Surrogate-model predictions

compound & space group & case & theory & migration enthalpy [eV] \\
\hline
HfO2 & P21/c & Te on interstitial sites, q = +2, monoclinic & ML-estimated HSE06 & 2.35 \\